## TaRu5Si4 (space group R-3m)
ML-DFT (r2SCAN) results
elastic constant (C13): 176 GPa

## Si<sub>2</sub>SbPb<sub>3</sub>S<sub>9</sub> (space group P4<sub>2</sub>/nmc, no. 137)
ML-r²SCAN+rVV10 shifted to the HSE06 gap results
birefringence at long wavelengths: 0.132

## Zn<sub>3</sub>Pd<sub>2</sub>Ca<sub>2</sub> (space group C2/m, no. 12)
ML-DFT (r2SCAN) results
interband ε2 (1.5 eV): 15.3

## MnMoNb<sub>6</sub> (space group I4/mmm, no. 139)
ML-DFT (r2SCAN) results
permittivity at 633 nm (ε1): -7.4